ML estimates (not calculations)

We ran ML-r2SCAN meta-GGA on Cu₁₀Sn₂PdRh in P4/mmm, #123 and found that its B0 is 154 GPa.
We ran ML-r2SCAN meta-GGA on Ag₄CdSi₂Te₇ in Cc, #9 and found that its B0 is 40.7 GPa.
When Fe₈Cd₃GeSi₁₂ in Imm2, #44 is calculated with ML-r2SCAN meta-GGA, the B0 is 138 GPa.
We ran ML-r²SCAN+rVV10 on GaAlTeSe₂ in Cc, #9 and found that its B0 is 35.9 GPa.
We ran ML-r2SCAN meta-GGA on MnCoRhSn in F4̄3m, #216 and found that its B0 is 174 GPa.
When ZrNiAu in Pnma, #62 is calculated with ML-r2SCAN meta-GGA, the B0 is 162 GPa.
When Ca₂Zn₃Ga₃ in Pmmm, #47 is calculated with ML-r2SCAN meta-GGA, the B0 is 54 GPa.
When Na2CuGeSbS8 in I-4 is calculated with ML-r2SCAN meta-GGA, the B0 is 22.8 GPa.